Output of a DFT surrogate for possibly hypothetical materials (not simulated directly).

formula  theory  electron barrier [eV]
Sb(0001) on Li3PO4(110) (lithiophosphate structure)  ML-r2SCAN+rVV10 with HSE06 band edges  5.33
ZnF₂(100)–Pd(001) interface  ML-r2SCAN+rVV10 with HSE06 band edges  1.88